Surrogate-model predictions

{"formula": "monoclinic HfO2", "sg": "P21/c", "case": "Ni_i defect with an extra Cu atom between lattice sites as its nearest neighbour", "xc": "ML-HSE06", "binding energy for all-neutral constituents [eV]": 0.56}
{"formula": "4H-silicon carbide", "case": "vanadium atom occupying a Si lattice site adjacent to a S atom occupying a Si lattice site", "xc": "ML-predicted hybrid DFT (HSE06)", "remark": "shallow levels aren't counted", "E(3+/2+) - E_VBM [eV]": 0.08}